Estimated by a model fitted to DFT

Crystal; Method; Remark; Result
film of I-42m V3S(101) on Pnnm Pd2B(010); surrogate r2SCAN+rVV10; -; ideal work of separation (W_sep) 3.13 J m⁻²
Au(111) on B2O3(01−11) (trigonal boria structure); surrogate r2SCAN+rVV10; this method failed a lab check: a work of adhesion's change between two substrates; separation work 0.34 J m⁻²
Cu(111) bonded to SnO2(110) (rutile type); surrogate r2SCAN+rVV10; this method failed a lab check: a work of adhesion's change between two substrates; separation work 1.73 J m⁻²
film of Pm-3m TiRu(111) on P63/mmc Zn(0001); surrogate r2SCAN+rVV10; -; ideal work of separation (W_sep) 3.72 J m⁻²
film of P-3m1 TiTe2(0001) on I41md NbAs(103); surrogate r2SCAN+rVV10; -; ideal work of separation (W_sep) 0.55 J m⁻²
film of P63/mmc Zn(0001) on F-43m BeTe(111)B; surrogate r2SCAN+rVV10; this method failed a lab check: work of separation; ideal work of separation (W_sep) 0.6 J m⁻²
film of Fm-3m CaSe(100) on Pnnm FeSe2(101); surrogate r2SCAN+rVV10; -; ideal work of separation (W_sep) 0.69 J m⁻²
film of P63/mmc CuS(0001) on P6/mmm NbB2(0001); surrogate r2SCAN+rVV10; -; ideal work of separation (W_sep) 4.1 J m⁻²